Properties predicted by machine learning for possibly hypothetical materials (not simulated directly):

With ML-r2SCAN+rVV10 with HSE06 band edges, we obtain for Pnma Sn2S3(101) on C2/c Bi2Se3O10(100) a ΔE_v (film relative to the substrate) of 3.31 eV.

Calculations on cubic Hf6Ge3Sb31N33 [Pm-3m, cubic] with ML-r2SCAN meta-GGA yield a predicted bandgap energy of 0.00 eV.

Calculations on the orthorhombic ZnNi3B2 (110) surface [Fmm2, orthorhombic] with ML-RPBE yield a RPBE-calculated oxygen adsorption energy ΔE_O* of -0.36 eV.

With an ML model of a learned potential, we obtain for amorphous Al0.51Mg0.2Si0.2Ti0.09O1.54 a volumetric mass density of 2.81 g/cm³.

Calculations on orthorhombic SiNi4Ge3S12 [Amm2, orthorhombic] with ML-HSE06 hybrid DFT yield an electronic contribution to the dielectric constant of 5.93.

Calculations on interstitial H in TiO2 [P-3m1] with ML-HSE06 hybrid DFT (remark: further charges may be stable) yield an ε(+/0) − E_v of 3.69 eV.

With ML-HSE06 + SOC, we obtain for an In0.6875Ga0.3125As/In0.375Al0.625As0.875Sb0.125 heterostructure, strained to InP (001) (remark: this method failed a lab check) a ΔE_c (second layer relative to the first layer) of 0.77 eV.

With ML-r2SCAN meta-GGA, we obtain for tetragonal HfTi2Al3ZnC2 [I-4m2, tetragonal] a shear elastic modulus of 101 GPa.

Calculations on 1L bismuth selenide/Pt3Sn(111) with ML-r2SCAN+rVV10 with HSE06 band edges (remark: this method failed a lab check) yield an electron barrier height of -0.54 eV.

With ML-r2SCAN meta-GGA, we obtain for Na3Ho4TlSe8 [P-1] a shear elastic modulus of 27.6 GPa.

With ML-r2SCAN meta-GGA, we obtain for amorphous Te0.71Al0.29 (remark: a learned potential made the glass) a total dielectric constant (electronic + ionic) of 15.7.

With ML-r2SCAN meta-GGA, we obtain for tetragonal Sr2ZrO2S2 [I4/mmm, tetragonal] an electron band mass of 0.59 m₀.

Calculations on orthorhombic Mg7TaVSn3Pt3 [Cmc21, orthorhombic] with ML-r2SCAN meta-GGA yield a shear elastic modulus of 41.3 GPa.

Calculations on orthorhombic KAlAs2S4 [Pban, orthorhombic] with ML-DD-RSH-CAM with spin-orbit coupling yield a predicted bandgap energy of 3.12 eV.

With ML-r2SCAN meta-GGA, we obtain for the (010) surface of Ga4AsP3 [Pmn21] an ionisation energy of 5.32 eV.

Calculations on amorphous Si0.74Al0.13B0.13O1.87 with ML-r2SCAN with HSE06's shift (remark: a learned potential made the glass; this method failed a lab check) yield a predicted E_g (Tauc) of 7.47 eV.